All values below are estimates from a machine-learned model of what the named method would give, not calculations or measurements. Some random noise has been added.

The interstitial trapping energy obtained with ML-estimated DFT-HSE06 for the dopant-decorated vacancy Mg2V in Ge after capturing an interstitial titanium atom (remark: all defects neutral) is 2.29 eV.
The value we adopt for the ML-estimated DFT-HSE06 complex binding energy (energy cost of separating the pair) for neutral pair from neutral constituents of the Pt-Hf pair (Pt_Ge–Hf_Ge) in diamond-cubic Ge is 1.2 eV.
Our ML-estimated DFT-HSE06 estimate of the complex binding energy for neutral pair from neutral constituents (positive if bound) for O on Si's site next to Re on Si's site in diamond cubic Si (Fd-3m) is about 2.15 eV.
In the case of Cu on Si's site next to Mn on Si's site in diamond cubic Si (Fd-3m), the association energy (energy released on pairing) for neutral defects from ML-estimated DFT-HSE06 is 0.8 eV.
For the hydrogen-hafnium pair (H_i–Hf_i) in zinc-blende SiGe (ordered alloy), we find the ML-estimated DFT-HSE06 binding energy (positive if they attract) (between neutral defects) to be 1.73 eV.
For the (P<sub>Ge</sub> + Mn<sub>i</sub>) complex in zincblende SiGe (F-43m, #216, an ordered alloy), the E<sub>bind</sub> for neutral defects (isolated defects minus complex) expected from ML-estimated DFT-HSE06 is 0.4 eV.
The ML-estimated DFT-HSE06 complex binding energy (neutral pair from neutral constituents, isolated defects minus complex) for Cu on Si's site next to Pd on Si's site in diamond cubic Si (Fd-3m) is about 1.1 eV.
Question: For substitutional nickel adjacent to a chlorine interstitial defect (Ni(Ge)–Cl(i)) in α-germanium, what is the binding energy of the complex (neutral defects, positive means attraction) in ML-estimated DFT-HSE06? Answer: 0.7 eV.
With the ML-estimated DFT-HSE06 functional, the binding energy of the added interstitial for the complex formed when the fluorine interstitial joins the vacancy-centred Sn4V cluster in diamond cubic Si (remark: all defects neutral) works out to 1.49 eV.
According to ML-estimated DFT-HSE06, the interstitial detachment energy (cost of moving the added interstitial far from the cluster, all species neutral) for an extra molybdenum atom between lattice sites attached to the P4V complex in diamond-cubic Ge (Fd-3m) equals 3.4 eV.
This section concerns the Cl_Si–Re_Si center in Si-I, whose binding energy (neutral pair from neutral constituents, positive means attraction) in ML-estimated DFT-HSE06 is 1.9 eV.
The ML-estimated DFT-HSE06 result for the pair binding energy for neutral defects (positive if bound) of the In–Zr complex (In_Si–Zr_i) in zincblende SiGe (#216, an ordered alloy) is 1.4 eV.
What does ML-estimated DFT-HSE06 give for the total complex binding energy (summed formation energies of the neutral constituents minus that of the neutral cluster) of a vacancy decorated with one Al and one Be on adjacent substitutional sites in diamond cubic silicon? about 2.94 eV.
